- rhombohedral CdInPSe [R3m], As-for-Cd substitution: ML-r2SCAN+rVV10 with HSE06 band edges (remark: further charges may be stable) donor level (1+/0) above Ev 1.28 eV
- BaIn4Se7 [Pc], (100) surface: ML-DFT-r2SCAN ionization energy 5.45 eV
- rhombohedral CaIn2SnO6 [R3]: ML-DFT-r2SCAN bulk elastic modulus 155 GPa
- tetragonal Pd3Co4Os [P4/mmm]: ML-DFT-r2SCAN unscreened plasma frequency 4.68 eV
- rhombohedral K10LaGe3O12(NO3) [R3]: ML-DFT-r2SCAN formation energy from the elements -1.84 eV/atom
- NiBi2 on GaAs(001): ML-DFT-r2SCAN interface energy per unit area 0.57 J/m^2
- orthorhombic NaCoSi2As3 [Pnma], (101) slab: ML-r2SCAN+rVV10 ionization energy 4.20 eV
- orthorhombic MnMoTeO6 [P2_12_12], N-for-O substitution, in the growth environment that most promotes this defect: ML-r2SCAN with HSE06 band edges (remark: further charges may be stable) defect formation energy at mid-gap 3.14 eV
- NbSb2(20-1) on an InSe(0001) [P6_3/mmc] substrate: ML-r2SCAN+rVV10 with HSE06 band edges (remark: this method failed a lab check) n-type SBH 0.19 eV
- MgBe2N2(0001) with a Na(110) overlayer, lattice match 3: ML-r2SCAN+rVV10 (remark: this method failed a lab check) ideal work of separation 0.28 J/m^2
- LaAl0.5Sc0.5O3/K0.5Ag0.5Ta0.75Nb0.25O3 interface, coherently strained to (001)-oriented LaScO3: an ML model of a dielectric-dependent hybrid + SOC (remark: this method failed a lab check) valence band offset of LaAl0.5Sc0.5O3 with respect to K0.5Ag0.5Ta0.75Nb0.25O3 -0.31 eV
- WSe2 monolayer contacted by Sc(0001): ML-r2SCAN+rVV10 unrelaxed work of separation W_sep 1.82 J/m^2